Machine-learning estimates, not calculations

| Compound | Functional | Remark | Ideal work of separation [J m⁻²] |
|---|---|---|---|
| RuB₂(001) on top of HfPdSn(100) | ML-r²SCAN+rVV10 | this method failed a lab check: work of separation | 3.16 |
| Ta(111) on top of ZrB₁₂(111) | ML-r²SCAN+rVV10 | - | 5.72 |
| P4/mmm Ba2Nb5O9(001) on F-43m AlAs(110) | ML-r²SCAN+rVV10 | this method failed a lab check: work of separation | 0.89 |
| SrNbO₃(010) on top of PtSb(10-10) | ML-r²SCAN+rVV10 | - | 1.45 |
| YGe(001) on top of TaRu(110) | ML-r²SCAN+rVV10 | - | 2.86 |
| Pd(111) on top of TaMoN(001) | ML-r²SCAN+rVV10 | - | 2.9 |
| Pd₃Te₂(110) on top of Ca₂Sn(001) | ML-r²SCAN+rVV10 | this method failed a lab check: work of separation | 1.81 |
| NdS₂(100) on top of BiInO₃(100) | ML-r²SCAN+rVV10 | - | 1.23 |